Rough figures, taken from calculations and perturbed at random

A H_i interstitial beside an extra, interstitial F atom in baddeleyite-type HfO2 was studied in approximate HSE06 (remark: F_i–H_i can rearrange into a lower defect; F_i can rearrange into a lower defect), where its binding energy (Fermi level at mid-gap) equals 0.78 eV.